Predictions of a model fitted to DFT for real and hypothetical materials:

ML-r2SCAN gives Zr2N (P-6m2) a first-moment Debye temperature of 530 K.
ML-r2SCAN predicts that BaAg5Sn2 (Immm) has a volume-normalized absorption cross section of a small nanosphere in water (700–1350 nm) of 6.20 μm²/μm³.
ML-r²SCAN+U gives Cs4Ni3F10 (I4122) a hole effective mass m_h* in the (001) plane of 23.0 m₀.
ML-r2SCAN gives HfPdNiAl5 (#107) an elastic stiffness C13 of 90 GPa.
ML-r2SCAN predicts that Hf4Ge2CN (#164) has a DOS at E_F of 0.338 per eV per atom.
ML-r2SCAN predicts that BaCeV2O8 (#164) has an estimated minimum vertical gap between the valence and conduction bands of 2.31 eV.
ML-r2SCAN predicts that PdHf5 (#140) has an elastic stiffness C11 of 174 GPa.
ML-r²SCAN+rVV10 gives Sc3Fe5 (P-62m) a net spin moment of 1.165 μB/atom.